## a-Ge$_{7}$Sb$_{43}$Te$_{50}$
ML-r²SCAN with HSE06's shift results
remark: a learned potential made the glass; this method failed a lab check
predicted Tauc band gap: 0.5 eV

## Ba4BeO5 (space group P21)
ML-r2SCAN meta-GGA results
elastic shear modulus: 28 GPa

## YAl3Ge3 (space group R-3)
ML-HSE06 hybrid DFT results
predicted band gap: 0.0 eV

## amorphous Mo58Hf23P9Ti10
ML-r2SCAN meta-GGA results
remark: a learned potential made the glass; the modulus is about 15% above a fully relaxed glass's
Young modulus: 138 GPa

## Sn$_{4}$O$_{6}$NF (space group Cm)
ML-r²SCAN+U results
elastic shear modulus: 27 GPa

## Sr$_{4}$N$_{2}$AtBr(12-38) surface (space group R-3m)
ML-r²SCAN+rVV10 results
surface energy σ: 0.6 J m-2

## Pnnm FeP2(101) on Fd-3m Si(111)
ML-r²SCAN+rVV10 with HSE06 band edges results
E$_{v}$(film) - E$_{v}$(substrate): -0.4 eV

## a-As$_{9}$Se$_{52}$Si$_{25}$Te$_{14}$
ML-r²SCAN+rVV10 results
remark: a learned potential made the glass
Young modulus: 13 GPa

## CoCrS3 (space group P21/m), Ga on Co's site
an ML model of the study of a defect (r²SCAN, against HSE06's band edges, with one trapped carrier's self-interaction removed) results
remark: further charges may be stable
ΔH$_{f}$ of the defect at E$_{F}$ = E$_{VBM}$ + E$_{g}$/2 in its most favorable growth limit: 0.7 eV

## TlBa$_{2}$CuHgO$_{5}$ (space group I4mm)
ML-HSE06 hybrid DFT results
predicted band gap: 0.2 eV

## HfSiO$_{4}$ covered by crystalline HfTaC$_{2}$, interfacial oxygen 4.5 nm⁻²
ML-r2SCAN meta-GGA results
remark: a learned potential made the glass; this method failed a lab check
WF_eff: 4.0 eV

## Mg$_{2}$GeSiP$_{4}$(102) surface (space group I-4)
ML-r²SCAN+rVV10 results
surface energy σ: 1.0 J m-2

## NaDy(GeO$_{3}$)$_{2}$(10-1) surface (space group P2$_{1}$), from the bulk band edges
ML-r2SCAN meta-GGA results
remark: 4f levels left out
E$_{vac}$ − E$_{VBM}$: 7.6 eV

## a-S$_{53}$Sb$_{34}$Si$_{13}$
ML-r²SCAN+rVV10 results
remark: a learned potential made the glass
formation energy relative to the pure elements: -0.3 eV atom⁻¹

## NaSc(SO4)2 (space group C2/c, #15)
ML-r2SCAN meta-GGA results
static relative permittivity: 8

## ZrSn$_{2}$Se$_{6}$ (space group P-3m1)
ML-HSE06 hybrid DFT results
predicted band gap: 0.7 eV

## caesium azide (space group I4/mcm)
ML-r2SCAN meta-GGA results
static relative permittivity: 6.1

## Sn$_{76}$Ti$_{24}$ amorphous alloy
ML-r²SCAN with HSE06's shift results
remark: a learned potential made the glass; this method failed a lab check
predicted Tauc band gap: 1.4 eV

## In2Se5 (space group C2/c)
ML-r²SCAN+rVV10 results
predicted band gap: 1.3 eV

## amorphous Mo68Zr32 at 2.588 g/cm³
ML-r²SCAN+rVV10 results
remark: a learned potential made the glass
formation energy relative to the pure elements: 0.3 eV atom⁻¹

## hexagonal InGaO$_{3}$ (11-20)/tetragonal Sr$_{2}$TiO$_{4}$ (001) junction
ML-r²SCAN+rVV10 with HSE06 band edges results
E$_{v}$(film) - E$_{v}$(substrate): -0.2 eV

## a-Se$_{69}$Si$_{14}$Te$_{17}$
ML-r²SCAN+rVV10 results
remark: a learned potential made the glass
Young modulus: 13 GPa

## Mg8Ag2Ge (space group Immm)
ML-r2SCAN meta-GGA results
predicted band gap: 0.0 eV

## silver(I) selenide(001) surface (space group I4/m)
ML-r2SCAN meta-GGA results
E$_{vac}$ − E$_{VBM}$: 5.7 eV

## RuGa on Ge(001)
ML-r2SCAN meta-GGA results
interface energy: 0.7 J m-2

## Sr$_{2}$Al$_{6}$SnTe$_{12}$ (space group C2)
ML-r2SCAN meta-GGA results
E$_{form}$: -0.8 eV atom⁻¹

## SrZr$_{2}$RuSb (space group P4/nmm)
ML-r2SCAN meta-GGA results
bulk elastic modulus: 75 GPa

## germanium monotelluride (space group P6$_{1}$22)
ML-r2SCAN meta-GGA results
clamped-ion permittivity ε$_{∞}$ computed with the r2SCAN functional: 26

## Ti$_{3}$Si$_{2}$ (space group P4/mbm), titanium diffusing interstitially, path: the easiest
ML-r²SCAN on a learned potential's paths results
migration energy barrier: 0.4 eV

## Y$_{2}$W$_{2}$Fe$_{3}$ (space group C2/m)
ML-r2SCAN meta-GGA results
E$_{form}$: 0.2 eV atom⁻¹

## fcc Pb (110) deposited on trigonal CaMg$_{2}$Sb$_{2}$ (0001)
ML-r²SCAN+rVV10 with HSE06 band edges results
remark: this method failed a lab check
barrier height Φ$_{Bn}$: 0.9 eV

## BaCuGaP2 (space group C2/m), at 300 K
ML-r2SCAN meta-GGA results
κ$_{L}$ (isotopically pure): 3.1 W/(m·K)